Rough figures, taken from calculations and perturbed at random.

The approximate HSE06 value of the binding energy (positive if they attract) (between neutral defects) for Ga on Ge's site next to Sb on Ge's site in diamond-cubic Ge (Fd-3m) is 1.39 eV.
System: Mg on B's site next to O on N's site in BN (F-43m); functional: approximate HSE06; binding energy (positive if they attract) (between neutral defects): 6.59 eV.
Approximate HSE06 | the Ga–Se complex (Ga_Si–Se_Si) in c-Si | binding energy (positive if they attract) (between neutral defects) | 1.89 eV
Modelling the B–B complex (B_Si–B_Si) in alpha-quartz SiO2 (P3221) (remark: the host may rearrange around B_Si–B_Si(0)) with approximate HSE06, one finds that the binding energy (positive if they attract) (between neutral defects) is about 2.01 eV.
Turning to Ge on Si's site next to Si on C's site in 4H-SiC (P63mc) (remark: Ge_Si–Si_C(0) can rearrange into a lower defect), the approximate HSE06 binding energy (positive if they attract) (between neutral defects) amounts to 0.3 eV.
At the approximate HSE06 level, the binding energy (positive if they attract) (between neutral defects) for Pt on Si's site next to Sb on Si's site in diamond cubic Si (Fd-3m) is about 1.20 eV.
Going by approximate HSE06, the binding energy (positive if they attract) (between neutral defects) for the Cd–Mg complex (Cd_Ga–Mg_Ga) in wurtzite GaN (P63mc) should be about 0.7 eV.
